Approximate values: calculated results with some random noise added.

For the interface of Si on Si0.75Ge0.25(001) (remark: the alloy is an ordered stand-in), the hole barrier from Si into Si0.75Ge0.25 expected from approximate HSE06 is about 0.2 eV.
Turning to a P_Si-C_i pair in silicon (Si), the approximate r2SCAN (+1/0) CTL above the VBM amounts to about 0.03 eV.
Next is B in place of Si at the interface of GaP on Si(001) (0.84×10¹⁴ per cm²), where approximate r2SCAN puts the impurity energy at the interface relative to the Si interior at -0.3 eV.
Here the electron barrier from MoSSe into BiOCl for monolayer BiOCl stacked on monolayer MoSSe is given by approximate r2SCAN+rVV10 with HSE06 band edges as about -1.51 eV.
